1. SiO₂–La₂O₃–Y₂O₃ glass (67.5 mol% SiO₂, 27.8 mol% La₂O₃, 4.6 mol% Y₂O₃): ML-DFT-r2SCAN (remark: a learned potential made the glass) predicted energy gap including band tails 4.56 eV
2. As₃₈Sb₅S₅₇ glass (at.%): ML-DFT-HSE06 (remark: a learned potential made the glass) predicted gap without tail states 2.55 eV
3. SiO₂–Y₂O₃–TiO₂ glass (65.4 mol% SiO₂, 25.8 mol% Y₂O₃, 8.8 mol% TiO₂): ML-DFT-HSE06 (remark: a learned potential made the glass) predicted energy gap including band tails 4.83 eV
4. amorphous Ge32Se24As8S36: ML-DFT-HSE06 (remark: a learned potential made the glass) predicted gap without tail states 2.38 eV
5. Si₂₂Te₅₁Se₂₇ glass (at.%): ML-DFT-HSE06 (remark: a learned potential made the glass) predicted gap without tail states 1.82 eV
6. SiO₂–SrO–Ta₂O₅ glass (48 mol% SiO₂, 35.1 mol% SrO, 17 mol% Ta₂O₅): ML-DFT-r2SCAN (remark: a learned potential made the glass) predicted energy gap including band tails 4.05 eV
7. SiO₂–Sc₂O₃–MgO glass (57.3 mol% SiO₂, 22 mol% Sc₂O₃, 20.7 mol% MgO): ML-DFT-r2SCAN (remark: a learned potential made the glass) predicted energy gap including band tails 4.29 eV
8. Si₀.₇₁Mg₀.₂₉O₁.₁₆N₀.₃₇ glass: ML-DFT-HSE06 (remark: a learned potential made the glass) predicted energy gap including band tails 4.51 eV